Properties predicted by machine learning for materials that may not exist

* Ir(111) deposited on ζ-Fe2N-type Mo₂C(101): ML-r2SCAN+rVV10 (remark: this method failed a lab check) work of separation 4.45 J/m²
* Au(001) deposited on orthorhombic perovskite-type LaScO₃(010): ML-r2SCAN+rVV10 (remark: this method failed a lab check) work of separation 1.13 J/m²
* Rh(001) on SiC(110) (zinc blende structure): ML-r2SCAN+rVV10 (remark: this method failed a lab check) work of separation 4.30 J/m²
* Al(001) deposited on molybdenum disilicide-type WSi₂(110): ML-r2SCAN+rVV10 (remark: this method failed a lab check) work of separation 2.82 J/m²
* Ni(001) deposited on Ti-ended 211 MAX-type Ti₂AlC(0001): ML-r2SCAN+rVV10 (remark: this method failed a lab check) work of separation 5.63 J/m²
* RuAl(110) on WB(110) (α-MoB structure): ML-r2SCAN+rVV10 (remark: this method failed a lab check) work of separation 4.19 J/m²
* Sr(001) deposited on olivine-type BeAl₂O₄(101): ML-r2SCAN+rVV10 (remark: this method failed a lab check) work of separation 1.32 J/m²
* Sn(100) deposited on Pt-ended delafossite-type PtCoO₂(0001): ML-r2SCAN+rVV10 (remark: this method failed a lab check) work of separation 4.07 J/m²
* W(110) on TaC(110) (rock salt structure): ML-r2SCAN+rVV10 (remark: this method failed a lab check) work of separation 5.40 J/m²
* Ag(111) deposited on rhenium trioxide-type ReO₃(110): ML-r2SCAN+rVV10 (remark: this method failed a lab check) work of separation 0.69 J/m²
* Ag(001) deposited on tungsten carbide-type MoC(10−11): ML-r2SCAN+rVV10 (remark: this method failed a lab check) work of separation 2.33 J/m²
* Al₃Sc(111) deposited on wurtzite-type ZnO(10−10): ML-r2SCAN+rVV10 (remark: this method failed a lab check) work of separation 1.80 J/m²
* Os(0001) deposited on CuAl2-type Ta₂Si(101): ML-r2SCAN+rVV10 (remark: this method failed a lab check) work of separation 5.27 J/m²
* Ni(111) deposited on La-ended X1 oxyorthosilicate-type La₂SiO₅(010): ML-r2SCAN+rVV10 (remark: this method failed a lab check) work of separation 1.15 J/m²
* Pt(111) deposited on antifluorite-type Li₂O(110): ML-r2SCAN+rVV10 (remark: this method failed a lab check) work of separation 1.32 J/m²
* Ni(111) deposited on B-type pentoxide-type Ta₂O₅(111): ML-r2SCAN+rVV10 (remark: this method failed a lab check) work of separation 1.32 J/m²
* Ag(001) on SiO2(0001) (quartz structure): ML-r2SCAN+rVV10 (remark: this method failed a lab check) work of separation 0.31 J/m²
* Pd(111) deposited on orthorhombic perovskite-type CaTiO₃(001): ML-r2SCAN+rVV10 (remark: this method failed a lab check) work of separation 1.13 J/m²
* Pb(001) on CaCO3(10−14) (calcite structure): ML-r2SCAN+rVV10 (remark: this method failed a lab check) work of separation 0.30 J/m²
* CuAu(101) deposited on ThH2-type Pt₂Si(100): ML-r2SCAN+rVV10 (remark: this method failed a lab check) work of separation 2.72 J/m²
* AgMg(110) deposited on TiO₂(100) (rutile type): ML-r2SCAN+rVV10 (remark: this method failed a lab check) work of separation 1.13 J/m²
* Cu₃Au(111) deposited on GeO₂(100) (rutile type): ML-r2SCAN+rVV10 (remark: this method failed a lab check) work of separation 0.64 J/m²
* Tl(0001) on ZnTiO3(0001) (ilmenite structure): ML-r2SCAN+rVV10 (remark: this method failed a lab check) work of separation 0.73 J/m²
* NiAl(110) on CaWO4(001) (scheelite structure): ML-r2SCAN+rVV10 (remark: this method failed a lab check) work of separation 0.51 J/m²